| crystal | symmetry | system | method | adsorption energy of O by r2SCAN [eV] |
|---|---|---|---|---|
| Pt | Fm-3m | (111) surface | ML-DFT-r2SCAN | 1.31 |